Surrogate-model predictions

- Os(0001)/BaMg$_{2}$Sb$_{2}$(10$\bar{1}$1): ML-estimated r2SCAN+rVV10 (remark: this method failed a lab check: work of separation) work of separation 1.73 J m-2